Surrogate-model predictions.

When SiIn6Al2O8 (Pmm2, orthorhombic) is calculated with ML-r2SCAN shifted to the HSE06 gap, the ideal PCE at 0.5 μm absorber thickness (direct transitions only) is 14.0 %.
We ran ML-r2SCAN+rVV10 shifted to the HSE06 gap on CdMg3Br8 (R-3m, rhombohedral) and found that its ideal PCE at 0.5 μm absorber thickness (direct transitions only) is 0.0 %.
We ran ML-r2SCAN+U shifted to the HSE06 gap on NbW3P6O24 (P1, triclinic) and found that its ideal PCE at 0.5 μm absorber thickness (direct transitions only) is 20.6 %.
We ran ML-r2SCAN+U shifted to the HSE06 gap on Li4ScGaO6 (C2) and found that its ideal PCE at 0.5 μm absorber thickness (direct transitions only) is 0.2 %.
We ran ML-r2SCAN+rVV10 shifted to the HSE06 gap on NdCsTe4 (P4/nbm, tetragonal) and found that its ideal PCE at 0.5 μm absorber thickness (direct transitions only) is 7.8 %.
When SiGeRh4Se10 (Pm) is calculated with ML-r2SCAN+rVV10 shifted to the HSE06 gap, the ideal PCE at 0.5 μm absorber thickness (direct transitions only) is 24.4 %.
When AlCrS3 (Pnma, orthorhombic) is calculated with ML-r2SCAN+rVV10 shifted to the HSE06 gap, the ideal PCE at 0.5 μm absorber thickness (direct transitions only) is 5.4 %.
We ran ML-r2SCAN+U+rVV10 shifted to the HSE06 gap on C3H11AlNO8P2 (P-1) and found that its ideal PCE at 0.5 μm absorber thickness (direct transitions only) is 0.0 %.
When MgK2GeS4 (I-4, tetragonal) is calculated with ML-r2SCAN+rVV10 shifted to the HSE06 gap, the ideal PCE at 0.5 μm absorber thickness (direct transitions only) is 0.0 %.
We ran ML-r2SCAN shifted to the HSE06 gap on calcium pyroantimonate (C2/m, monoclinic) and found that its ideal PCE at 0.5 μm absorber thickness (direct transitions only) is 0.0 %.
We ran ML-r2SCAN+U shifted to the HSE06 gap on Ti2Fe3Pu3F12 (P-1, triclinic) and found that its ideal PCE at 0.5 μm absorber thickness (direct transitions only) is 22.2 %.
When NaBaTbBr6 (Immm) is calculated with ML-r2SCAN+rVV10 shifted to the HSE06 gap, the ideal PCE at 0.5 μm absorber thickness (direct transitions only) is 0.0 %.
When Cs2GeS3 (C2/m, monoclinic) is calculated with ML-r2SCAN+rVV10 shifted to the HSE06 gap, the ideal PCE at 0.5 μm absorber thickness (direct transitions only) is 0.4 %.
We ran ML-r2SCAN shifted to the HSE06 gap on CaLiSb (Pnma, orthorhombic) and found that its ideal PCE at 0.5 μm absorber thickness (direct transitions only) is 14.3 %.
When calcium titanium trioxide (C222_1, orthorhombic) is calculated with ML-r2SCAN shifted to the HSE06 gap, the ideal PCE at 0.5 μm absorber thickness (direct transitions only) is 0.1 %.
When Cd7SrSe8 (F-43m, cubic) is calculated with ML-r2SCAN+rVV10 shifted to the HSE06 gap, the ideal PCE at 0.5 μm absorber thickness (direct transitions only) is 25.4 %.
When Sr4As2O (Cmce) is calculated with ML-r2SCAN+rVV10 shifted to the HSE06 gap, the ideal PCE at 0.5 μm absorber thickness (direct transitions only) is 23.1 %.
We ran ML-r2SCAN+rVV10 shifted to the HSE06 gap on Na3Rb3Ge2S14 (R-3m, rhombohedral) and found that its ideal PCE at 0.5 μm absorber thickness (direct transitions only) is 3.1 %.
We ran ML-r2SCAN+rVV10 shifted to the HSE06 gap on C26H34Cl2N2 (P-1, triclinic) and found that its ideal PCE at 0.5 μm absorber thickness (direct transitions only) is 0.0 %.
We ran ML-r2SCAN+rVV10 shifted to the HSE06 gap on Sn3Al4Zr6O24 (I-42m, tetragonal) and found that its ideal PCE at 0.5 μm absorber thickness (direct transitions only) is 0.0 %.
When ZrHf2Ba3S3O6 (P-1, triclinic) is calculated with ML-r2SCAN shifted to the HSE06 gap, the ideal PCE at 0.5 μm absorber thickness (direct transitions only) is 1.5 %.
When Na2PbI2 (P-3m1, trigonal) is calculated with ML-r2SCAN shifted to the HSE06 gap+SOC, the ideal PCE at 0.5 μm absorber thickness (direct transitions only) is 20.6 %.
When SrSi2Ag4Sn3Se10 (Pm, monoclinic) is calculated with ML-r2SCAN+rVV10 shifted to the HSE06 gap, the ideal PCE at 0.5 μm absorber thickness (direct transitions only) is 19.0 %.
We ran ML-r2SCAN shifted to the HSE06 gap on Be3Rb2Se4 (Ibam, orthorhombic) and found that its ideal PCE at 0.5 μm absorber thickness (direct transitions only) is 0.0 %.